Surrogate-model predictions

According to ML-predicted HSE06 hybrid DFT, the cobalt-fluorine pair (Co_i–F_i) in monoclinic HfO2 in P21/c, no. 14 (remark: shallow levels aren't counted) has a (0/1-) defect level above the top of the valence band of 4.32 eV.
At the ML-predicted HSE06 hybrid DFT level, the carbon-calcium pair (C_Si–Ca_Si) in zinc-blende SiGe (an ordered alloy) shows a complex binding energy (Fermi level at the valence band maximum, > 0 is attractive) of 0.6 eV.
According to surrogate HSE06 hybrid DFT, the tin-chromium pair (Sn_Al–Cr_i) in alpha-Al2O3 has a complex binding energy ((Sn_Al–Cr_i)• formed from Sn_Al• + Cr_i×, > 0 is attractive) of 0.68 eV.
At the ML-predicted HSE06 hybrid DFT level, K on Zn's site next to interstitial C in wurtzite ZnO in P63mc (remark: shallow levels aren't counted) shows a (1+/0) defect level above the top of the valence band of 1.72 eV.
According to ML-estimated HSE06 hybrid DFT, the potassium-antimony pair (K_B–Sb_B) in BN in F-43m, no. 216 (remark: shallow levels aren't counted) has a (0/2-) defect level above the top of the valence band of 4.91 eV.
At the ML-r2SCAN meta-GGA level, migration of the F_Al–Vac_Al pair in Al in Fm-3m, no. 225 (fcc) shows a migration barrier of 1.23 eV.
According to surrogate HSE06 hybrid DFT, the chromium-oxygen pair (Cr_i–O_i) in diamond cubic Si has a complex binding energy (Fermi level in the middle of the gap, > 0 is attractive) of 0.53 eV.
At the ML-HSE06 hybrid DFT level, diffusion of interstitial zirconium in Cu2O in Pn-3m, no. 224 (cuprite, +4 charge state) shows a migration barrier of 1.03 eV.
According to ML-estimated HSE06 hybrid DFT, the indium-manganese pair (In_Sn–Mn_i) in rutile SnO2 in P42/mnm, no. 136 has a complex binding energy ((In_Sn–Mn_i)••• formed from In_Sn′ + Mn_i••••, > 0 is attractive) of 2.12 eV.
According to ML-HSE06 hybrid DFT, the sodium-phosphorus pair (Na_Si–P_Si) in beta-Si3N4 (remark: shallow levels aren't counted) has a (0/1-) defect level above the top of the valence band of 1.64 eV.
According to surrogate HSE06 hybrid DFT, Ag on Zn's site next to Br on S's site in zinc-blende ZnS in F-43m has a complex binding energy (neutral defects, > 0 is attractive) of 3.52 eV.
According to surrogate HSE06 hybrid DFT, the tin-copper pair (Sn_Ga–Cu_i) in wurtzite GaN (remark: shallow levels aren't counted) has a (2+/0) defect level below the bottom of the conduction band of 0.68 eV.
At the ML-HSE06 hybrid DFT level, the hydrogen-nitrogen pair (H_i–N_i) in zinc-blende GaAs shows a complex binding energy (Fermi level in the middle of the gap, > 0 is attractive) of 1.91 eV.
At the ML-predicted HSE06 hybrid DFT level, Be on Zr's site next to Ga on O's site in monoclinic ZrO2 in P21/c shows a complex binding energy ((Be_Zr–Ga_O)••••• formed from Be_Zr× + Ga_O•••••, > 0 is attractive) of 3.23 eV.
According to ML-predicted r2SCAN meta-GGA, diffusion of interstitial manganese in GeO2 in P42/mnm, no. 136 (rutile, +3 charge state) has a migration barrier of 0.86 eV.
According to ML-HSE06 hybrid DFT, the potassium-copper pair (K_Mo–Cu_i) in molybdenite (MoS2) in P63/mmc, no. 194 has a complex binding energy (neutral defects, > 0 is attractive) of 1.8 eV.
According to estimated HSE06 hybrid DFT, Ag on Si's site next to interstitial vanadium (V, which isn't a vacancy) in 4H-SiC in P63mc has a complex binding energy (Fermi level at the valence band maximum, > 0 is attractive) of 1.45 eV.
According to ML-predicted HSE06 hybrid DFT, the lithium-magnesium pair (Li_Hf–Mg_Zr) in ZrHfO4 in Pc, no. 7 (an ordered alloy) has a complex binding energy (Fermi level at the conduction band minimum, > 0 is attractive) of -0.76 eV.
According to estimated HSE06 hybrid DFT, Lu on Hf's site next to Na on Si's site in HfSiO4 in I41/amd has a complex binding energy ((Lu_Hf–Na_Si)•• formed from Lu_Hf× + Na_Si••, > 0 is attractive) of 0.57 eV.
According to ML-HSE06 hybrid DFT, Ti on Zn's site next to interstitial Mn in InGaZnO4 in P2/m (an ordered alloy) (remark: shallow levels aren't counted) has a (6+/5+) defect level above the top of the valence band of 0.03 eV.
At the ML-HSE06 hybrid DFT level, the boron-potassium pair (B_Ca–K_i) in CaF2 in Fm-3m, no. 225 (remark: shallow levels aren't counted) shows a (2-/3-) defect level above the top of the valence band of 9.33 eV.
At the estimated HSE06 hybrid DFT level, Fe on Ti's site next to interstitial Mn in tetragonal SrTiO3 in I4/mcm shows a complex binding energy (neutral defects, > 0 is attractive) of 2.21 eV.
At the ML-estimated HSE06 hybrid DFT level, Cd on Ga's site next to In on Ga's site in β-Ga2O3 in C2/m (remark: shallow levels aren't counted) shows a (1+/0) defect level above the top of the valence band of 0.56 eV.
According to ML-HSE06 hybrid DFT, the hydrogen-manganese pair (H_i–Mn_i) in C in Fd-3m, no. 227 (remark: shallow levels aren't counted) has a (1+/0) defect level above the top of the valence band of 3.32 eV.
According to ML-estimated HSE06 hybrid DFT, the arsenic-chlorine pair (As_In–Cl_i) in zinc-blende InP in F-43m, no. 216 has a complex binding energy (neutral defects, > 0 is attractive) of 1.02 eV.
At the ML-estimated r2SCAN meta-GGA level, diffusion of interstitial titanium in SnO in P4/nmm, no. 129 (tetragonal, +2 charge state) shows a migration barrier of 0.9 eV.
At the ML-r2SCAN meta-GGA level, Re migration by the vacancy mechanism in BeO in P63mc (wurtzite, on Be's site, paired with a vacancy of Be, charge +1) shows a migration barrier of 3.07 eV.
According to ML-predicted r2SCAN meta-GGA, diffusion of interstitial gallium in YF3 in Pnma, no. 62 (orthorhombic, +1 charge state) has a migration barrier of 0.88 eV.
At the estimated HSE06 hybrid DFT level, C on Zn's site next to Ta on Zn's site in zinc-blende ZnSe in F-43m (remark: shallow levels aren't counted) shows a (3+/1+) defect level above the top of the valence band of 0.9 eV.
At the surrogate HSE06 hybrid DFT level, the nitrogen-lithium pair (N_O–Li_i) in bixbyite In2O3 in Ia-3, no. 206 (remark: shallow levels aren't counted) shows a (3+/2+) defect level above the top of the valence band of 1.13 eV.
At the ML-predicted HSE06 hybrid DFT level, the beryllium-magnesium pair (Be_Si–Mg_Si) in low quartz (SiO2) shows a complex binding energy ((Be_Si–Mg_Si)× formed from Be_Si× + Mg_Si×, > 0 is attractive) of 3 eV.
According to ML-predicted HSE06 hybrid DFT, Fe on Al's site next to K on Al's site in wurtzite AlN in P63mc (remark: shallow levels aren't counted) has a (1-/2-) defect level above the top of the valence band of 2.13 eV.